Output of a DFT surrogate for possibly hypothetical materials (not first-principles results)

Task: estimate the ML-r2SCAN+rVV10 result for Fm3̄m LaS(100)/P4̄3m Cu₃NbSe₄(100) (remark: this method failed a lab check).
Answer: interfacial work of separation 1.15 J/m2

Task: estimate the ML-r2SCAN+rVV10 result for P6₃mc CdSe(112̄0)/Immm Na₂PtO₂(011), coincidence cell 2 (remark: this method failed a lab check).
Answer: interfacial work of separation 0.44 J/m2

Task: estimate the ML-r2SCAN+rVV10 result for Pm-3m BaZrO3(100) on Cmcm NbB(010) (remark: this method failed a lab check).
Answer: interfacial work of separation 2.77 J/m2

Task: estimate the ML-r2SCAN+rVV10 result for Pm3̄m TmAu(111)/Pm3̄m Pd₃Sn(111) (remark: this method failed a lab check).
Answer: interfacial work of separation 2.81 J/m2

Task: estimate the ML-r2SCAN+rVV10 result for Im3̄m Nb(110)/Fm3̄m TaN(100) (remark: this method failed a lab check).
Answer: interfacial work of separation 3.59 J/m2

Q: What does ML-r2SCAN+rVV10 give for P6/mmm NdGa₂(0001)/R3̄m Ge₄As₂Te₇(0001) (remark: this method failed a lab check)?
A: The interfacial work of separation is 1.98 J/m2.

Task: estimate the ML-r2SCAN+rVV10 result for Fm3̄m TiN(100)/I4̄2d MgGeP₂(110) (remark: this method failed a lab check).
Answer: interfacial work of separation 0.95 J/m2

Q: What does ML-r2SCAN+rVV10 give for R-3m Sb(0001) on I-42d ZnSiAs2(110), fit 2 (remark: this method failed a lab check)?
A: The interfacial work of separation is 0.38 J/m2.

Q: What does ML-r2SCAN+rVV10 give for P6₃/mmc Ti₃Al(101̄0)/Fm3̄m GeTe(100) (remark: this method failed a lab check)?
A: The interfacial work of separation is 2.66 J/m2.

Task: estimate the ML-r2SCAN+rVV10 result for P6₃/mmc Sr(0001)/P6₃/mmc Dy(0001) (remark: this method failed a lab check).
Answer: interfacial work of separation 1.38 J/m2

Q: What does ML-r2SCAN+rVV10 give for Fd3̄m Ti₂C(100)/Pnma SrCaSi(001) (remark: this method failed a lab check)?
A: The interfacial work of separation is 1.58 J/m2.

Task: estimate the ML-r2SCAN+rVV10 result for Fd-3m ZnAl2S4(100) on I-42m Ag2BaGeS4(001) (remark: this method failed a lab check).
Answer: interfacial work of separation 0.65 J/m2

Q: What does ML-r2SCAN+rVV10 give for C2/m NbSb₂(101̄)/F4̄3m SiGe(110) (remark: this method failed a lab check)?
A: The interfacial work of separation is 1.22 J/m2.

Task: estimate the ML-r2SCAN+rVV10 result for I-42d MgSiAs2(001) on I-42d ZnSnSb2(110) (remark: this method failed a lab check).
Answer: interfacial work of separation 1.09 J/m2

Q: What does ML-r2SCAN+rVV10 give for I4/mmm Bi₂O₂Se(103)/P4̄m2 AlGaP₂(100) [zincblende (110)] (remark: this method failed a lab check)?
A: The interfacial work of separation is 1.18 J/m2.

Task: estimate the ML-r2SCAN+rVV10 result for I4/mmm MoSi₂(110)/C2/c SrSiO₃(101̄) (remark: this method failed a lab check).
Answer: interfacial work of separation 0.75 J/m2

Q: What does ML-r2SCAN+rVV10 give for Fm3̄m Ac(111)/P6/mmm YGa₂(0001) (remark: this method failed a lab check)?
A: The interfacial work of separation is 2.66 J/m2.

Task: estimate the ML-r2SCAN+rVV10 result for P3̄m1 MgO₂H₂(0001)/I4̄ InAsS₄(100) (remark: this method failed a lab check).
Answer: interfacial work of separation 0.12 J/m2

Q: What does ML-r2SCAN+rVV10 give for I4/mmm TaNi₂(110)/I23 Bi₁₂GeO₂₀(100) (remark: this method failed a lab check)?
A: The interfacial work of separation is 2.51 J/m2.

Q: What does ML-r2SCAN+rVV10 give for P4/mmm CoPt(100)/Immm Na₂PtO₂(001) (remark: this method failed a lab check)?
A: The interfacial work of separation is 1.24 J/m2.

Task: estimate the ML-r2SCAN+rVV10 result for P3̄m1 HfS₂(0001)/I4₁/a ZrGeO₄(001) (remark: this method failed a lab check).
Answer: interfacial work of separation 0.35 J/m2

Task: estimate the ML-r2SCAN+rVV10 result for P4/nmm ZrS(001)/P2₁/c Pd₇Se₂(001) (remark: this method failed a lab check).
Answer: interfacial work of separation 1.80 J/m2

Q: What does ML-r2SCAN+rVV10 give for P4̄m2 AlInAs₂(001) [zincblende (100)]/P6₃mc CdS(112̄0) (remark: this method failed a lab check)?
A: The interfacial work of separation is 0.73 J/m2.

Q: What does ML-r2SCAN+rVV10 give for Pm3̄n Nb₃Pt(110)/P2₁/m V₂O₅(001) (remark: this method failed a lab check)?
A: The interfacial work of separation is 4.28 J/m2.

Q: What does ML-r2SCAN+rVV10 give for Fm3̄m TaN(100)/I222 Ag₂SrGeS₄(001) (remark: this method failed a lab check)?
A: The interfacial work of separation is 1.08 J/m2.

Task: estimate the ML-r2SCAN+rVV10 result for Im3̄m Fe(110)/I4/mmm CaO₂(001) (remark: this method failed a lab check).
Answer: interfacial work of separation 5.39 J/m2

Q: What does ML-r2SCAN+rVV10 give for P2₁2₁2₁ BaSiO₃(001)/Pm3̄m Mg₃NF₃(100), coincidence cell 2 (remark: this method failed a lab check)?
A: The interfacial work of separation is 0.85 J/m2.

Task: estimate the ML-r2SCAN+rVV10 result for Pnma PtSi(011)/F4̄3m InAs(100), coincidence cell 2 (remark: this method failed a lab check).
Answer: interfacial work of separation 1.61 J/m2

Task: estimate the ML-r2SCAN+rVV10 result for P63mc CdS(10-10) on Ibam Ba2ZnBi2(110) (remark: this method failed a lab check).
Answer: interfacial work of separation 0.76 J/m2

Q: What does ML-r2SCAN+rVV10 give for P6₃/mmc Sm(0001)/I4̄2d AgAlSe₂(110) (remark: this method failed a lab check)?
A: The interfacial work of separation is 2.06 J/m2.

Q: What does ML-r2SCAN+rVV10 give for C2/c Y₂SiO₅(111̄)/P3̄m1 SrZn₂As₂(101̄1) (remark: this method failed a lab check)?
A: The interfacial work of separation is 0.87 J/m2.

Q: What does ML-r2SCAN+rVV10 give for Fm3̄m TiN(100)/F4̄3m GaN(110) (remark: this method failed a lab check)?
A: The interfacial work of separation is 1.44 J/m2.